Neural-network predictions for real and hypothetical materials (not first-principles results).

## amorphous Al67Si22Sc11 oxide
ML-r2SCAN results
remark: a learned potential made the glass
predicted gap with tail states: 4.32 eV

## amorphous As49Sr42Al9 oxide
ML-r2SCAN results
remark: a learned potential made the glass
predicted gap with tail states: 3.61 eV

## amorphous Ti57Se43 oxide
ML-r2SCAN results
remark: a learned potential made the glass
predicted gap with tail states: 2.70 eV

## amorphous Ge18Se44Te38
ML-r2SCAN+D3 results
remark: a learned potential made the glass
predicted energy gap excluding band tails: 1.27 eV

## amorphous silicon strontium titanium oxide (Sr/(Si+Sr+Ti) = 0.35, Ti/(Si+Sr+Ti) = 0.21)
ML-r2SCAN results
remark: a learned potential made the glass
predicted gap with tail states: 3.42 eV

## amorphous SiSrON (31.1 at.% Si, 7.8 at.% Sr, 43.4 at.% O and 17.7 at.% N)
ML-HSE06 results
remark: a learned potential made the glass
predicted gap with tail states: 4.38 eV

## amorphous Si46Ta28Al26 oxide
ML-HSE06 results
remark: a learned potential made the glass
predicted gap with tail states: 4.93 eV

## amorphous Si5Ga8Ge87
ML-HSE06 results
remark: a learned potential made the glass
predicted energy gap excluding band tails: 1.62 eV

## amorphous Si46Sr43Mg11 oxynitride with 37% N
ML-HSE06 results
remark: a learned potential made the glass
predicted gap with tail states: 3.51 eV

## amorphous Ga28Te67Se5
ML-r2SCAN+D3 results
remark: a learned potential made the glass
predicted energy gap excluding band tails: 1.05 eV

## amorphous SiScTiON (23 at.% Si, 9.7 at.% Sc, 4.5 at.% Ti, 49.7 at.% O and 13.2 at.% N)
ML-HSE06 results
remark: a learned potential made the glass
predicted gap with tail states: 3.62 eV

## amorphous SiTaON (25.7 at.% Si, 9 at.% Ta, 48.3 at.% O and 17 at.% N)
ML-r2SCAN results
remark: a learned potential made the glass
predicted gap with tail states: 2.50 eV

## amorphous Si71La29 oxynitride with 21% N
ML-HSE06 results
remark: a learned potential made the glass
predicted gap with tail states: 4.63 eV

## amorphous Se18As10Te72
ML-r2SCAN+D3 results
remark: a learned potential made the glass
predicted energy gap excluding band tails: 0.93 eV

## amorphous Se-As-Si (21 at.% As and 13 at.% Si, balance Se)
ML-HSE06 results
remark: a learned potential made the glass
predicted energy gap excluding band tails: 2.50 eV

## amorphous Ge29As15Sb13Te43
ML-HSE06 results
remark: a learned potential made the glass
predicted energy gap excluding band tails: 1.27 eV